R-3m Bi4Se3(0001) on Cmcm Ta3N5(110) was studied in ML-r2SCAN+rVV10 (remark: this method failed a lab check), where its work per unit area to separate the interface into two free surfaces equals 0.49 J/m2. Within ML-r2SCAN+rVV10, RbMnF3(100) on top of Cu(111), coincidence cell 3 (remark: this method failed a lab check) is found to have a work per unit area to separate the interface into two free surfaces of 0.89 J/m2. Within ML-r2SCAN+rVV10, Tb2O2Te(101) on top of SrMg2N2(0001) (remark: this method failed a lab check) is found to have a work per unit area to separate the interface into two free surfaces of 1.10 J/m2. Within ML-r2SCAN+rVV10, C2/m TaSb2(10-1) on P42/mnm TiO2(110) (remark: this method failed a lab check) is found to have a work per unit area to separate the interface into two free surfaces of 0.42 J/m2. Within ML-r2SCAN+rVV10, Pm-3m ScAl3(110) on Fd-3m C(110) (remark: this method failed a lab check) is found to have a work per unit area to separate the interface into two free surfaces of 3.82 J/m2. Within ML-r2SCAN+rVV10, I4/mmm ZrAl3(001) on Pnma BaCu2Se2(101) (remark: this method failed a lab check) is found to have a work per unit area to separate the interface into two free surfaces of 1.78 J/m2. Within ML-r2SCAN+rVV10, Al(100) on top of GaF3(10-14) (remark: this method failed a lab check) is found to have a work per unit area to separate the interface into two free surfaces of 1.21 J/m2. Ba2ZrS4(110) on top of Ru(0001) was studied in ML-r2SCAN+rVV10 (remark: this method failed a lab check), where its work per unit area to separate the interface into two free surfaces equals 2.00 J/m2.